Predictions of a model fitted to DFT for real and hypothetical materials:

We ran ML-r2SCAN+rVV10 on a (100) slab of BaAg2S2 (barium silver sulfide) in No. 62 (from the bulk band edges) and found that its ionisation energy is 3.97 eV.

We ran ML-r2SCAN on the (001) surface of Sr6(O2)7 in P21/c (from the bulk band edges) and found that its ionisation energy is 4.57 eV.

When a (011) slab of Ba(SCN)2 in No. 1 (from the bulk band edges) is calculated with ML-r2SCAN, the ionisation energy is 6.63 eV.

When a (101) slab of C4H16I4N2O2Mg in No. 14 (from the bulk band edges) is calculated with ML-r2SCAN+rVV10, the ionisation energy is 5.94 eV.